# Predictions of a model fitted to DFT for possibly hypothetical materials (not simulated directly)

## melt-quenched amorphous Si0.88Al0.09B0.03O1.94
ML-r2SCAN results
remark: a learned potential made the glass
static dielectric constant: 3.94